Estimated by a model fitted to DFT

ML-estimated r2SCAN+rVV10 predicts that P21/c Pt5Se4(001) on F-43m BP(110) (remark: this method failed a lab check: work of separation) has a work of separation of 1.8 J/m².
ML-estimated r2SCAN+rVV10 predicts that Ce(001) on TiO2-ended BaTiO3(001) (cubic perovskite structure) (remark: this method failed a lab check: a work of adhesion's change between two substrates) has a work of separation of 2.8 J/m².
ML-estimated r2SCAN+rVV10 predicts that hafnium(0001) deposited on B-terminated niobium diboride (0001) (aluminium diboride structure) (remark: this method has passed no lab check, and failed one on pairs that react) has a work of separation of 7.2 J/m².
ML-estimated r2SCAN+rVV10 predicts that a tetragonal calcium tungstate (001)/cubic cesium tellurium bromide (100) junction has a work of separation of 0.2 J/m².
ML-estimated r2SCAN+rVV10 predicts that a cubic ZrRu(100)/tetragonal platinum(II) sulfide (001) junction (remark: this method failed a lab check: work of separation) has a work of separation of 4 J/m².
ML-estimated r2SCAN+rVV10 gives I4/m Ta4N5(001) on Im-3m Li(100) a work of separation of 2.1 J/m².
ML-estimated r2SCAN+rVV10 predicts that an orthorhombic NdRhO3(100)/orthorhombic scandium(III) selenide (001) junction has a work of separation of 1.7 J/m².
ML-estimated r2SCAN+rVV10 predicts that a tetragonal Zr2Ni(211)/cubic neodymium antimonide (100) junction has a work of separation of 2.1 J/m².
ML-estimated r2SCAN+rVV10 predicts that Pmn21 AgCd2GaS4(010) on I4/mmm Sr4P2O(110) has a work of separation of 0.9 J/m².
ML-estimated r2SCAN+rVV10 predicts that Cmcm ZrSi2(001) on Im-3m Ra(100) has a work of separation of 1.1 J/m².
ML-estimated r2SCAN+rVV10 predicts that Pm-3m SrMg(100) on F-43m GaAs(110) (remark: this method failed a lab check: work of separation) has a work of separation of 1.4 J/m².
ML-estimated r2SCAN+rVV10 predicts that a tetragonal tin(110)/hexagonal Pt2Si3(0001) junction has a work of separation of 1.9 J/m².